Compound & Space group & Method & Predicted electronic band gap [eV] \\
\hline
YTiNbO6 & P-1 & ML-r²SCAN+U & 3.80 \\
sodium palladium arsenide (NaPd2As4) & Fd-3m & ML-r2SCAN & 0.00 \\
lanthanum yttrium copper oxide (La8YCu7O24) & Pm-3m & ML-r²SCAN+U & 0.00 \\
manganese nickel carbide (Mn3Ni3C) & Fd-3m & ML-r2SCAN & 0.00 \\
C8H7ClFNO & Cc & ML-r²SCAN+rVV10 & 3.53 \\
ZrTl2I2Cl4 & C2/m & ML-r²SCAN+rVV10 & 2.67 \\
magnesium molybdenum oxide (MgMoO4) & P3_121 & ML-r2SCAN & 4.90 \\
KAl(SO4)2·F2O & P2_1/c & ML-r2SCAN & 5.69 \\
lead zirconium oxide (PbZrO4) & I4_1/a & ML-r²SCAN+rVV10 & 2.03 \\
AuCd2P2O8 & I4cm & ML-r2SCAN & 0.93 \\
Zr2Sc2Fe2Te4Pt3 & P4mm & ML-r2SCAN & 0.00 \\
HfH36C26NO4 & P1 & ML-r²SCAN+rVV10 & 1.58 \\
lanthanum gallium zirconium nitride (LaGaZr2N4) & Cmcm & ML-r2SCAN & 0.00 \\
Pt7Pd7Ga4VTi17 & P4/mmm & ML-r2SCAN & 0.00 \\
Ta10As3Se2 & Cmme & ML-r²SCAN+rVV10 & 0.00 \\
Pb9H20ZnN3O2S & P-1 & ML-r²SCAN+rVV10 & 1.12 \\